crystal & space group & method & result \\
\hline
Al$_3$Sn$_2$PbF$_{19}$ & C2/c & ML-DFT (r2SCAN) & electron effective mass 1.30 m_e \\
Ni$_7$Ga$_2$O$_{10}$ & P2$_1$/m & ML-r²SCAN+U & bulk modulus 202 GPa \\